orthorhombic Mn$_{4}$Fe$_{3}$Al in Cmm2 was studied in ML-DFT-r2SCAN, where its room-temperature resistivity equals 65 μΩ·cm. tetragonal Ca$_{5}$Au$_{4}$In$_{4}$ in I4/m was studied in ML-DFT-r2SCAN, where its room-temperature resistivity equals 40.8 μΩ·cm. Within ML-DFT-r2SCAN, orthorhombic BaLa$_{3}$Se$_{4}$ in Cmmm is found to have a room-temperature resistivity of 30.8 μΩ·cm. Within ML-DFT-r2SCAN, MgZr2Mn2Cr2TeAs5 in P1 is found to have a room-temperature resistivity of 125 μΩ·cm. Within ML-DFT-r2SCAN, Tm4InTe4Au3 in P4/nmm is found to have a room-temperature resistivity of 56 μΩ·cm. Within ML-DFT-r2SCAN, tetragonal ThRu$_{2}$B$_{2}$C in I4/mmm is found to have a room-temperature resistivity of 20.9 μΩ·cm. tetragonal KCuSb in P4/nmm was studied in ML-DFT-r2SCAN, where its room-temperature resistivity equals 26.6 μΩ·cm. Within ML-DFT-r2SCAN, orthorhombic Zr$_{2}$TaC$_{2}$ in Pmmm is found to have a room-temperature resistivity of 21.4 μΩ·cm. orthorhombic NaEuNi$_{6}$Ge$_{5}$ in Cmcm was studied in ML-PBEsol+SOC, where its room-temperature resistivity equals 43.5 μΩ·cm. cubic Mn$_{3}$NiC in Pm$\bar{3}$m was studied in ML-DFT-PBEsol, where its room-temperature resistivity equals 80 μΩ·cm. Within ML-DFT-r2SCAN, hexagonal PdCd$_{3}$ in P6$_{3}$/mmc is found to have a room-temperature resistivity of 7.3 μΩ·cm. tetragonal Pd$_{8}$Ge in I4/mmm was studied in ML-PBEsol+SOC, where its room-temperature resistivity equals 16.4 μΩ·cm. Within ML-DFT-r2SCAN, cubic Ti$_{3}$Zn$_{3}$O in Fd$\bar{3}$m is found to have a room-temperature resistivity of 141 μΩ·cm. orthorhombic Sc$_{5}$SbS$_{4}$ in Immm was studied in ML-DFT-r2SCAN, where its room-temperature resistivity equals 50 μΩ·cm. Within ML-DFT-r2SCAN, rhombohedral Ca$_{3}$Sc$_{6}$Al$_{6}$Te$_{2}$Pt in R3c is found to have a room-temperature resistivity of 118 μΩ·cm. hexagonal Ba$_{3}$Co$_{4}$Ga$_{4}$ in P6$_{3}$/mmc was studied in ML-DFT-PBEsol, where its room-temperature resistivity equals 132 μΩ·cm.